Output of a DFT surrogate for known or invented materials.

ML-HSE06 + SOC run on interface of Hg0.625Zn0.375S0.8125Te0.1875 with HgxZn1−xSe (x = 0.3125), strained to Zn0.0625Cd0.9375S (001) (remark: this method failed a lab check) finished: valence band offset (first layer relative to the second layer) = 0.03 eV